Neural-network predictions (not first-principles results).

## Ba₃AgHBrF₃ (Imm2)
ML-HSEsol results
estimated band gap: 1.81 eV